MgPt2In3 in Pmc2_1 by ML-r2SCAN -> estimated E_g^SOC 0.00 eV
Ta8Re4Sb6C3 in Pbam by ML-r2SCAN -> estimated E_g^SOC 0.00 eV
Hf4PtSn in Cmmm by ML-r2SCAN -> estimated E_g^SOC 0.00 eV
Sr4Ca2Ho2LuCl3O12 in P-1 by ML-GW (G0W0 from r2SCAN) (remark: 4f levels left out) -> estimated E_g^SOC 6.10 eV
Ba2RhPtSn4 in Amm2 by ML-r2SCAN -> estimated E_g^SOC 0.00 eV
Hf2(PO4)2(SeO4) in Cc by ML-r2SCAN -> estimated E_g^SOC 4.28 eV
ordered SrZr0.2Ti0.8O3 in Cmmm by ML-HSE06 -> estimated E_g^SOC 3.40 eV
NaAg15Al16O8Se24 in P1 by ML-HSEsol -> estimated E_g^SOC 1.99 eV